Surrogate-model predictions

orthorhombic YSi(111) covered by monoclinic Nb$_{2}$Se(001) was studied in ML-estimated r2SCAN+rVV10, where its W$_{sep}$ equals 1.4 J m-2.
bcc Li(100) covered by cubic TaC(100) was studied in ML-estimated r2SCAN+rVV10, where its W$_{sep}$ equals 1.6 J m-2.
Within ML-estimated r2SCAN+rVV10, trigonal ZrS$_{2}$(0001) covered by cubic Xe(100) is found to have a W$_{sep}$ of 0.1 J m-2.
R-3c AlF3(01-12) on I4/mmm Ba2ZrS4(001) was studied in ML-estimated r2SCAN+rVV10, where its W$_{sep}$ equals 0.8 J m-2.
wurtzite CuI(10$\bar{1}$0) covered by bcc Mo(110) was studied in ML-estimated r2SCAN+rVV10 (remark: this method failed a lab check: work of separation), where its W$_{sep}$ equals 2.1 J m-2.
Within ML-estimated r2SCAN+rVV10, tetragonal TiAl$_{3}$(001) covered by tetragonal FeNi(001) is found to have a W$_{sep}$ of 3.5 J m-2.
monoclinic ZnAs$_{2}$(100) covered by tetragonal FePt(001) was studied in ML-estimated r2SCAN+rVV10 (remark: this method failed a lab check: work of separation), where its W$_{sep}$ equals 2.3 J m-2.
rhombohedral NaErS$_{2}$(10$\bar{1}$4) covered by cubic MgSe(100) was studied in ML-estimated r2SCAN+rVV10, where its W$_{sep}$ equals 1 J m-2.
the Ir(111)–anti-anatase-structured Mo$_{2}$N(101) interface was studied in ML-estimated r2SCAN+rVV10 (remark: this method has passed no lab check, and failed one on pairs that react), where its W$_{sep}$ equals 4.1 J m-2.
Within ML-estimated r2SCAN+rVV10, rhombohedral NaHoS$_{2}$(0001) covered by tetragonal Bi$_{2}$O$_{2}$Se(112) is found to have a W$_{sep}$ of 0.8 J m-2.
cubic LaSn$_{3}$(110) covered by cubic Laves phase PrPt$_{2}$(111) was studied in ML-estimated r2SCAN+rVV10, where its W$_{sep}$ equals 2.6 J m-2.
cubic CuI(100) covered by tetragonal AgLaOS(001) was studied in ML-estimated r2SCAN+rVV10, where its W$_{sep}$ equals 1.2 J m-2.
the CuPd(110)–Ti-ended 211 MAX-structured Ti$_{2}$AlN(0001) interface was studied in ML-estimated r2SCAN+rVV10 (remark: this method has passed no lab check, and failed one on pairs that react), where its W$_{sep}$ equals 5 J m-2.
Within ML-estimated r2SCAN+rVV10, tetragonal HfO$_{2}$(001) covered by tetragonal CuGaS$_{2}$(110) is found to have a W$_{sep}$ of 0.9 J m-2.
Within ML-estimated r2SCAN+rVV10, the Al(001)–rock salt-structured NbN(001) interface (remark: this method has passed no lab check, and failed one on pairs that react) is found to have a W$_{sep}$ of 1.7 J m-2.
Within ML-estimated r2SCAN+rVV10, Fm-3m InTe(111) on I-42m V3S(110) is found to have a W$_{sep}$ of 1.6 J m-2.